At the ML-r2SCAN with HSE06 band edges level, Si substituting for Ga (Si_{Ga}) in gallium aluminum nitride (GaAl3N4) [Pmn2_1, #31] (remark: further charges may be stable) shows an ε(+/0) − Ev of 4.94 eV.
At the ML-r2SCAN+rVV10 with HSE06 band edges level, the H interstitial (H_{i}) in gold chloride (AuCl) [I4_1/amd, #141] (remark: further charges may be stable) shows an ε(+/0) − Ev of 0.75 eV.
At the ML-r2SCAN with HSE06 band edges level, La substituting for Ba (La_{Ba}) in barium zinc oxide (BaZn2O3) [Immm, #71] (remark: further charges may be stable) shows an ε(+/0) − Ev of 3.16 eV.
At the ML-hybrid DFT (HSE06) level, Tm on Cl's site in CsClO4 [P4/n] (remark: further charges may be stable; 4f levels left out) shows an ε(+/0) − Ev of 2.41 eV.